Surrogate-model predictions

crystal	functional	remark	work of separation [J/m²]
SrCN2(01-12) with a ScAlN2(110) [wurtzite (10-10)] overlayer	ML-r²SCAN+rVV10	-	1.26
Pm-3m HoTl(111) on Pnnm FeAs2(001)	ML-r²SCAN+rVV10	this method failed a lab check: work of separation	2.66
Ra(100) with a HoRh(110) overlayer	ML-r²SCAN+rVV10	-	1.29
CuGaS2(101) with a MgB2(0001) overlayer	ML-r²SCAN+rVV10	this method failed a lab check: work of separation	1.59
CuAlTe2(001) with a CoPt(001) overlayer	ML-r²SCAN+rVV10	this method failed a lab check: work of separation	2.35
C2/m Ga4GeO8(001) on I-42d AgAlTe2(110)	ML-r²SCAN+rVV10	-	0.92
P4/mbm V3B2(100) on Pm-3m HoTl(100)	ML-r²SCAN+rVV10	-	3.75
CoSi2(111) with a Tc(10-11) overlayer	ML-r²SCAN+rVV10	-	4.38